# Properties predicted by machine learning for possibly hypothetical materials

[ML-r2SCAN+rVV10] Tl6MnCl8 (R-3, #148): hole effective mass = 2.72 mₑ
[ML-r2SCAN meta-GGA] Hf2ZnCuO6 (C2/c, #15): hole effective mass = 7.5 mₑ
[ML-r2SCAN+rVV10] K10O3F4 (I4/mmm): hole effective mass = 2.10 mₑ
[ML-HSE06 with spin-orbit coupling where it matters, averaged at 300 K, over all directions] Ag2BaSiSe2S2 (C2, #5): avg. mh* at the HSE06 level = 0.43 mₑ